Estimated by a model fitted to DFT

compound & functional & remark & interfacial work of separation [J m-2] \\
\hline
orthorhombic FeAl$_6$ (001)/tetragonal Sn (110) junction & surrogate r2SCAN+rVV10 & - & 1.7 \\
tetragonal MoSi$_2$ (001)/tetragonal PdS (110) junction & surrogate r2SCAN+rVV10 & this method failed a lab check: work of separation & 1.84 \\
cubic AgCl (100)/chalcopyrite-type CuPN$_2$ (101) junction & surrogate r2SCAN+rVV10 & - & 1.4 \\
fcc Pd (111)/orthorhombic NiGe (001) junction & surrogate r2SCAN+rVV10 & - & 3.46 \\
rock-salt GdSb (100)/cubic FeSi (100) junction & surrogate r2SCAN+rVV10 & this method failed a lab check: work of separation & 2.33 \\
orthorhombic ScGe$_2$ (010)/chalcopyrite CuInTe$_2$ (110) junction & surrogate r2SCAN+rVV10 & this method failed a lab check: work of separation & 1.23 \\
cubic BeS (110)/cubic GeTe (110) junction & surrogate r2SCAN+rVV10 & - & 0.32 \\
Pm-3m HoRh(111) on P4/nmm LaOCl(001) & surrogate r2SCAN+rVV10 & this method failed a lab check: work of separation & 0.76 \\
Mo (110)–Sn-terminated 211 MAX-type Zr$_2$SnC (0001) interface & surrogate r2SCAN+rVV10 & this method has passed no lab check, and failed one on pairs that react & 3.62 \\
cubic SrPd$_2$ (100)/hexagonal LaCu$_2$ (10-11) junction & surrogate r2SCAN+rVV10 & - & 2.34 \\
rhombohedral Y$_2$C (0001)/bcc W (110) junction & surrogate r2SCAN+rVV10 & - & 3.21 \\
tetragonal MnGa (001)/orthorhombic Sr$_2$Ge (001) junction & surrogate r2SCAN+rVV10 & this method failed a lab check: work of separation & 1.66 \\